None of the values below was calculated or measured; each is a machine-learned estimate of what the named method would yield. Some random noise has been added.

Question: For interstitial H at the buried interface of Er3Si5 (AlB2 type with ordered vacancies)-covered Si(110) (remark: an idealized interface), what is the interfacial dopant segregation energy in estimated r2SCAN? Answer: -2.07 eV.
Note that the estimated HSE06 binding energy (energy released when two neutral defects form a neutral pair) for the H-on-Ge substitution paired with one vanadium atom in an interstitial position at nearest-neighbour distance in SiGe, ordered as zinc blende (the real alloy is random) is 2.7 eV.
What does estimated r2SCAN+rVV10 give for the relaxed work of separation (cost per unit area of detaching the film, with the impurity on the more favourable face) of La(111)/W-ended tungsten carbide-type WC(0001) with F at 0.86 monolayer coverage between film and substrate (remark: this method has passed no lab check, and failed one on pairs that react)? 2.2 J/m2.
The relaxed work of separation that estimated r2SCAN+rVV10 assigns to Ni(111)/monoclinic tungsten trioxide-type WO3(010) with B impurities at 1.8e14 cm⁻² between film and substrate (remark: this method failed a lab check: a work of adhesion's change between two substrates) is about 0.89 J/m².
Within estimated r2SCAN+rVV10, the work of separation (relaxed, with the impurity staying on whichever surface gives the lower energy) for Sn(100) on MoB(110) (α-MoB structure) with 8.9e14 N atoms per square centimetre trapped beneath the film (remark: this method has passed no lab check, and failed one on pairs that react) comes to 0.9 J/m2.
With exchange and correlation described by estimated r2SCAN, the segregation energy (negative when the best interface site is more stable than a site inside the semiconductor) for interstitial W sitting between the K (bcc) film and the Si(111) surface (remark: an idealized interface) is -1.0 eV.
Next is MoSi-ended A15-type Mo3Si(001) covered first with 7.4 P atoms per square nanometre and then with Cu(111) (remark: this method has passed no lab check, and failed one on pairs that react), where estimated r2SCAN+rVV10 puts the work of separation (relaxed, with the impurity staying on whichever surface gives the lower energy) at 2.2 J/m2.
In the estimated HSE06 description of the F interstitial adjacent to Na on the Al sublattice in AlAs, the neutral-state binding energy is 1.03 eV.
The separation energy per unit area (after relaxation, impurity kept on the side that minimizes the energy) that estimated r2SCAN+rVV10 assigns to a layer of NiAl(110) on a substrate of B-ended ZrB2(0001) (aluminium diboride structure) with 4.6 C atoms per square nanometre sandwiched between them (remark: this method has passed no lab check, and failed one on pairs that react) is about 3.1 J/m2.
Estimated HSE06 neutral complex binding energy for the Cr_i defect and interstitial Pt side by side in ZrO2: 0.65 eV.
The entry for the Os(0001)/rhenium diboride-type ReB2(11-20) interface after the addition of S at 0.91 monolayer coverage (remark: this method has passed no lab check, and failed one on pairs that react) records the estimated r2SCAN+rVV10 interfacial work of separation (both surfaces relaxed, impurity retained by the one that binds it more strongly) as 3.1 J/m².
Checked the estimated HSE06 neutral-pair binding energy for a single Ti interstitial adjacent to Sn occupying one B site in bulk hexagonal BN and got 2.8 eV.
The table lists the estimated r2SCAN work of adhesion (energy per area to part the interface into relaxed surfaces, leaving the impurity where the energy is lower) for the Hf(0001)/polar orthorhombic hafnia-type ZrO2(210) interface after the addition of 5.2 C atoms per square nanometre (remark: not checked against measurements) as 1.5 J/m2.
Q: What is the estimated r2SCAN best-site segregation energy (interface minus semiconductor interior) for the Rh2Ge/SiGe(001) interface with N on the Si sublattice (remark: an idealized interface)? A: -2.1 eV.
